Predictions of a model fitted to DFT:

bilayer YAgP2Se6 by ML-r2SCAN+rVV10 (remark: this method failed a lab check) -> interfacial work of separation 0.25 J m-2